ML estimates for materials that may not exist:

## trirutile magnesium tantalate, Ti at the Ta position (Ti_Ta), defect formation energy minimized over growth conditions
ML-r2SCAN with HSE06 band edges results
remark: further charges may be stable
defect formation energy E^f for a mid-gap Fermi level: 0.17 eV

## Cd3ZnS4 in P-43m, P on S's site
an ML model of the study of a defect (r2SCAN+rVV10, against HSE06's band edges) results
remark: further charges may be stable
formation energy of the defect with the Fermi level at mid-gap, under growth conditions that favour it: 1.22 eV

## S2 Se1 Zn3 in No. 9, Cu at the Zn position (Cu_Zn), defect formation energy minimized over growth conditions
ML-r2SCAN with HSE06 band edges results
remark: further charges may be stable
defect formation energy E^f for a mid-gap Fermi level: 0.15 eV

## As1 In1 Si1 in No. 44, Se at the As position (Se_As), defect formation energy minimized over growth conditions
ML-r2SCAN with HSE06 band edges results
remark: further charges may be stable
defect formation energy E^f for a mid-gap Fermi level: 0.36 eV

## Al1 In3 Sb4 in No. 215, Al-on-In antisite (Al_In), defect formation energy minimized over growth conditions
ML-r2SCAN+rVV10 with HSE06 band edges results
remark: further charges may be stable
defect formation energy E^f for a mid-gap Fermi level: -0.01 eV

## Ir1 O6 Y3 in No. 148, Zn at the Ir position (Zn_Ir)
an ML model of the study of a defect (r2SCAN, against HSE06's band edges, with one trapped carrier's self-interaction removed) results
remark: further charges may be stable
formation energy of the defect with the Fermi level at mid-gap, under growth conditions that favour it: -1.62 eV

## Ga9Al7O24 in R3, interstitial Al
an ML model of the study of a defect (r2SCAN, against HSE06's band edges) results
remark: further charges may be stable
formation energy of the defect with the Fermi level at mid-gap, under growth conditions that favour it: 1.12 eV

## Al1 In1 O3 in No. 161, interstitial Na (Naᵢ)
an ML model of the study of a defect (r2SCAN, against HSE06's band edges) results
remark: further charges may be stable
formation energy of the defect with the Fermi level at mid-gap, under growth conditions that favour it: 2.83 eV

## In2 O7 Ti2 in No. 227, interstitial Cu (Cuᵢ)
an ML model of the study of a defect (r2SCAN, against HSE06's band edges) results
remark: further charges may be stable
formation energy of the defect with the Fermi level at mid-gap, under growth conditions that favour it: 0.88 eV

## Ba2 Ge1 Hf1 O6 in No. 99, K at the Ba position (K_Ba), defect formation energy minimized over growth conditions
ML-r2SCAN with HSE06 band edges results
remark: further charges may be stable
defect formation energy E^f for a mid-gap Fermi level: -0.42 eV

## Ag2 Ge1 S4 Zn1 in No. 82, Zn-on-Ge antisite (Zn_Ge), defect formation energy minimized over growth conditions
ML-r2SCAN with HSE06 band edges results
remark: further charges may be stable
defect formation energy E^f for a mid-gap Fermi level: 1.27 eV

## Cd1 H2 O8 S2 in No. 14, H interstitial (Hᵢ)
an ML model of the study of a defect (r2SCAN, against HSE06's band edges) results
remark: further charges may be stable
formation energy of the defect with the Fermi level at mid-gap, under growth conditions that favour it: 1.08 eV

## Cu7GaAl6O14 in R-3, F on O's site
an ML model of the study of a defect (r2SCAN, against HSE06's band edges, with one trapped carrier's self-interaction removed) results
remark: further charges may be stable
formation energy of the defect with the Fermi level at mid-gap, under growth conditions that favour it: 2.15 eV

## Hg1 Te4 Zn3 in No. 215, Hg-on-Zn antisite (Hg_Zn), defect formation energy minimized over growth conditions
ML-r2SCAN with HSE06 band edges results
remark: further charges may be stable
defect formation energy E^f for a mid-gap Fermi level: 0.05 eV

## Ba5 Sb4 in No. 64, Se at the Sb position (Se_Sb), defect formation energy minimized over growth conditions
ML-r2SCAN+rVV10 with HSE06 band edges results
remark: further charges may be stable
defect formation energy E^f for a mid-gap Fermi level: 0.46 eV

## Ga1 N3 Sr3 in No. 176, Mg at the Ga position (Mg_Ga), defect formation energy minimized over growth conditions
ML-r2SCAN with HSE06 band edges results
remark: further charges may be stable
defect formation energy E^f for a mid-gap Fermi level: 1.64 eV

## Ge7 Si9 in No. 6, Sb at the Ge position (Sb_Ge), defect formation energy minimized over growth conditions
ML-r2SCAN with HSE06 band edges results
remark: further charges may be stable
defect formation energy E^f for a mid-gap Fermi level: 0.75 eV

## Sc2W2O9 in P21/c, N on O's site
an ML model of the study of a defect (r2SCAN, against HSE06's band edges) results
remark: further charges may be stable
formation energy of the defect with the Fermi level at mid-gap, under growth conditions that favour it: 2.64 eV

## Al3 Ga1 N4 in No. 6, Mn at the Ga position (Mn_Ga)
an ML model of the study of a defect (r2SCAN, against HSE06's band edges) results
remark: further charges may be stable
formation energy of the defect with the Fermi level at mid-gap, under growth conditions that favour it: 1.33 eV

## AgHgTeI in Pmma, interstitial Cl
an ML model of the study of a defect (r2SCAN, against HSE06's band edges) results
remark: further charges may be stable
formation energy of the defect with the Fermi level at mid-gap, under growth conditions that favour it: 1.18 eV

## As4 Cd1 Ga4 S1 in No. 160, C at the As position (C_As), defect formation energy minimized over growth conditions
ML-r2SCAN with HSE06 band edges results
remark: further charges may be stable
defect formation energy E^f for a mid-gap Fermi level: 1.45 eV

## strontium selenogallate in No. 14, missing Se atom (v_Se), defect formation energy minimized over growth conditions
ML-r2SCAN with HSE06 band edges results
remark: further charges may be stable
defect formation energy E^f for a mid-gap Fermi level: 1.45 eV

## S4 Si1 Zn2 in No. 122, Si interstitial (Siᵢ), defect formation energy minimized over growth conditions
ML-r2SCAN with HSE06 band edges results
remark: further charges may be stable
defect formation energy E^f for a mid-gap Fermi level: 3.81 eV

## MgZnSe2 in Cm, Se on Zn's site, in the growth that favours it most
ML-r2SCAN+rVV10 with HSE06 band edges results
remark: further charges may be stable
defect formation energy E^f for a mid-gap Fermi level: 1.80 eV

## Mo1 N2 Sc1 in No. 2, N interstitial (Nᵢ), defect formation energy minimized over growth conditions
ML-r2SCAN with HSE06 band edges results
remark: further charges may be stable
defect formation energy E^f for a mid-gap Fermi level: 4.27 eV

## gallium(III) phosphide in No. 216, missing Ga atom (v_Ga), defect formation energy minimized over growth conditions
ML-r2SCAN with HSE06 band edges results
remark: further charges may be stable
defect formation energy E^f for a mid-gap Fermi level: 2.86 eV

## magnesia, Co at the Mg position (Co_Mg), defect formation energy minimized over growth conditions
ML-r2SCAN with HSE06 band edges results
remark: further charges may be stable
defect formation energy E^f for a mid-gap Fermi level: 0.39 eV

## O4 Th2 in No. 12, interstitial H (Hᵢ)
an ML model of the study of a defect (r2SCAN, against HSE06's band edges) results
remark: further charges may be stable
formation energy of the defect with the Fermi level at mid-gap, under growth conditions that favour it: 1.13 eV

## AuSbSe2 in Pnma, Sb-site Pr, at the defect's most favorable μ limit
ML-r2SCAN+rVV10 with HSE06 band edges results
remark: further charges may be stable
defect formation energy E^f for a mid-gap Fermi level: 0.63 eV

## H₂₃C₃₁N₉O₆ in No. 2, Ti at the N position (Ti_N), defect formation energy minimized over growth conditions
ML-r2SCAN with HSE06 band edges results
remark: further charges may be stable
defect formation energy E^f for a mid-gap Fermi level: 4.14 eV

## MgHgSn2As4 in I-4, Al on Mg's site, in the growth that favours it most
ML-r2SCAN+rVV10 with HSE06 band edges results
remark: further charges may be stable
defect formation energy E^f for a mid-gap Fermi level: -0.13 eV

## Ag3 Rb1 S2 in No. 12, As at the S position (As_S), defect formation energy minimized over growth conditions
ML-r2SCAN with HSE06 band edges results
remark: further charges may be stable
defect formation energy E^f for a mid-gap Fermi level: 1.37 eV